Estimated by a model fitted to DFT

monoclinic HfO2, Se on O's site next to interstitial Cu by estimated HSE06 (remark: shallow levels aren't counted) → ε(+8/+6) referenced to the valence band edge 0.37 eV
monoclinic ZrO2, nearest-neighbour configuration of substitutional Se on the O site and Be on the Zr sublattice by ML-predicted HSE06 (remark: shallow levels aren't counted) → energy of the +2/0 transition above the valence band top 1.84 eV
3C-SiC (space group F-43m), 1NN complex of the Mn_i defect with the O_Si substitutional defect by ML-HSE06 → pair binding energy at total charge +1 2.17 eV